Surrogate-model predictions

When TiAl (101) deposited on Si-terminated CoSi (111) is calculated with estimated r2SCAN+rVV10 (remark: this method has passed no lab check, and failed one on pairs that react), the work of separation (WoS) is 3.79 J m-2.
We ran estimated r2SCAN+rVV10 on a film of orthorhombic Pt3Ge2 (001) on orthorhombic Fe3Al2Si4 (001) and found that its work of interfacial separation is 3.21 J m-2.
We ran estimated r2SCAN+rVV10 on a film of tetragonal TiAl (110) on β-Co (111) and found that its work of interfacial separation is 4.07 J m-2.
We ran estimated r2SCAN+rVV10 on Pt(001) on C(110) (diamond structure) (remark: this method failed its lab check) and found that its work of separation (WoS) is 4.36 J m-2.
We ran estimated r2SCAN+rVV10 on P21/m Pt6Si5(001) on Pmmn TaNi3(010) and found that its work of interfacial separation is 4.47 J m-2.
We ran estimated r2SCAN+rVV10 on Re(0001) on C(0001) (graphite structure) (remark: this method failed its lab check) and found that its work of separation (WoS) is 0.71 J m-2.
When a film of cubic Ir (111) on Fe2P-type Pd2Si (0001) is calculated with estimated r2SCAN+rVV10, the work of interfacial separation is 4.01 J m-2.
When Pm-3m ScPt3(100) on P63/mcm Hf5Ge3(0001) is calculated with estimated r2SCAN+rVV10, the work of interfacial separation is 5.21 J m-2.
We ran estimated r2SCAN+rVV10 on Cmcm CrB(010) on I4/mcm Hf2Si(001) and found that its work of interfacial separation is 5.59 J m-2.
We ran estimated r2SCAN+rVV10 on a film of cubic YIr2 (100) on orthorhombic GeSe (001) (remark: this method failed a lab check: work of separation) and found that its work of interfacial separation is 2.36 J m-2.
When a film of MgCu2-type YPt2 (111) on rhombohedral ZrCl2 (0001) is calculated with estimated r2SCAN+rVV10 (remark: this method failed a lab check: work of separation), the work of interfacial separation is 0.7 J m-2.
When a film of rhombohedral LiPb (11-20) on orthorhombic PtGe2 (110) is calculated with estimated r2SCAN+rVV10, the work of interfacial separation is 1.1 J m-2.